BaHf$_{0.25}$Ti$_{0.75}$O$_3$/SrHf$_{0.75}$Ti$_{0.25}$O$_3$ (substrate: Ba$_{0.5}$Pb$_{0.5}$TiO$_3$(001)) by an ML model of a dielectric-dependent hybrid+SOC (remark: this method failed a lab check) => valence band offset (BaHf$_{0.25}$Ti$_{0.75}$O$_3$ relative to SrHf$_{0.75}$Ti$_{0.25}$O$_3$) 0.38 eV
lead titanate/K$_{0.5}$Ag$_{0.5}$NbO$_3$ (substrate: KTaO$_3$(001)) by an ML model of a dielectric-dependent hybrid+SOC (remark: this method failed a lab check) => valence band offset (PbTiO$_3$ relative to K$_{0.5}$Ag$_{0.5}$NbO$_3$) 0.71 eV
K0.5Na0.5NbO3/NaSbO3 on NaSbO3(001) by an ML model of a dielectric-dependent hybrid+SOC (remark: this method failed a lab check) => valence band offset (K$_{0.5}$Na$_{0.5}$NbO$_3$ relative to NaSbO$_3$) 0.97 eV
Ba$_{0.5}$Pb$_{0.5}$TiO$_3$/CaHf$_{0.25}$Sn$_{0.75}$O$_3$ (substrate: KTa$_{0.75}$Sb$_{0.25}$O$_3$(001)) by an ML model of a dielectric-dependent hybrid+SOC (remark: this method failed a lab check) => valence band offset (Ba$_{0.5}$Pb$_{0.5}$TiO$_3$ relative to CaHf$_{0.25}$Sn$_{0.75}$O$_3$) 1.59 eV